Surrogate-model predictions

When orthorhombic BaCO<sub>3</sub>(001) with a tetragonal Pt<sub>2</sub>Si(112) overlayer is calculated with ML-estimated r2SCAN+rVV10 (remark: this method failed a lab check: work of separation), the work of separation per unit area is 0.48 J m-2.
We ran ML-estimated r2SCAN+rVV10 on hexagonal Zr<sub>5</sub>Si<sub>3</sub>(0001) with a tetragonal CoPt(100) overlayer and found that its work of separation per unit area is 4.43 J m-2.
We ran ML-estimated r2SCAN+rVV10 on P63/mmc AuSn(0001) on Fm-3m Na2Se(111) (remark: this method failed a lab check: work of separation) and found that its work of separation per unit area is 0.86 J m-2.
When rhombohedral Bi(0001) with a hexagonal TaB<sub>2</sub>(10-11) overlayer is calculated with ML-estimated r2SCAN+rVV10, the work of separation per unit area is 0.86 J m-2.
We ran ML-estimated r2SCAN+rVV10 on orthorhombic ZrO<sub>2</sub>(100) with a cubic VTc(110) overlayer (remark: this method failed a lab check: work of separation) and found that its work of separation per unit area is 2.28 J m-2.
When cubic Pd<sub>3</sub>Sn(110) with an orthorhombic NiSb<sub>2</sub>(110) overlayer is calculated with ML-estimated r2SCAN+rVV10, the work of separation per unit area is 2.65 J m-2.
We ran ML-estimated r2SCAN+rVV10 on rhombohedral RbLuO<sub>2</sub>(0001) with an orthorhombic Nb<sub>2</sub>B<sub>3</sub>(010) overlayer (remark: this method failed a lab check: work of separation) and found that its work of separation per unit area is 0.35 J m-2.
When cubic CsPbCl<sub>3</sub>(100) with a tetragonal ZnGeAs<sub>2</sub>(100) overlayer is calculated with ML-estimated r2SCAN+rVV10, the work of separation per unit area is 0.44 J m-2.